Q: What does ML-HSE06 with spin-orbit coupling where it matters give for ScTlO₂ [R3̄m, #166] (carriers: electrons)?
A: The mean electron effective mass is 0.39 m_e.

Task: estimate the ML-r2SCAN result for TaAlBa₄O₈ [Cmmm, #65].
Answer: mean electron effective mass 0.95 m_e